compound  space group  functional  hole Fröhlich coupling constant
Ge2OS  P21/m  ML-r²SCAN+rVV10 and r²SCAN  1.12
Sc4Al7Ga21O48  I-43m, #217  ML-r²SCAN  7.0
Sr2Sb2O7  Fd-3m  ML-r²SCAN  4.2
CuSbTe2  Pnma  ML-r²SCAN+rVV10 and r²SCAN  0.46
TlCdF3  Pm-3m, #221  ML-r²SCAN  9.2
ZrIrAs  F-43m, #216  ML-r²SCAN  0.224
Sr2B2O5  P21/c, #14  ML-r²SCAN  10.2
Si(C2O4)(OH)2  C2/c  ML-r²SCAN  6.2
BaNb4AlSbO16  Pm, #6  ML-r²SCAN  7.0
BaAcSe2F  P4/mmm  ML-r²SCAN+rVV10 and r²SCAN  3.7
CoGaSe  P21/c, #14  ML-r²SCAN  0.37
Li3NbO4  P2/c, #13  ML-r²SCAN  4.9
Tm3GaN4  P-43m  ML-r²SCAN  1.43
Sr2SeS  R-3m, #166  ML-r²SCAN+rVV10 and r²SCAN  2.19
CaVSbO6  P-1, #2  ML-r²SCAN  6.2
BaCa5Te6  C2/m, #12  ML-r²SCAN+rVV10 and r²SCAN  1.39
SnBa2O4  P42/mbc, #135  ML-r²SCAN  5.4
BaPtScTe2Se  P-1  ML-r²SCAN+rVV10 and r²SCAN  1.19
Cu2CdSiTe4  I-42m, #121  ML-r²SCAN  0.231
Ca4La6O13  Amm2  ML-r²SCAN  5.2
Sc2Zn2O5  P3  ML-r²SCAN  4.0
BaZnTi2O6  C2/c, #15  ML-r²SCAN  5.0
Mg4Te3S  Pmm2, #25  ML-r²SCAN+rVV10 and r²SCAN  1.22
LuThTiSiClO7  P1  ML-r²SCAN  6.3
SrCd6Sb2As4  C222, #21  ML-r²SCAN  0.47
LiGaSeS  Cc, #9  ML-r²SCAN  1.17
LaBi3Lu4O12  P-3m1  ML-r²SCAN  4.3
Sr3CaPu4O12  Pm, #6  ML-r²SCAN  3.9
Rb2Li14Zr3O14  Immm, #71  ML-r²SCAN  6.5
Fr2SrTa2O7  I4/mmm, #139  ML-r²SCAN  6.1
LiSc4AlSe8  F-43m, #216  ML-r²SCAN  1.29
Cs2LiYF6  Fm-3m, #225  ML-r²SCAN+rVV10 and r²SCAN  15.6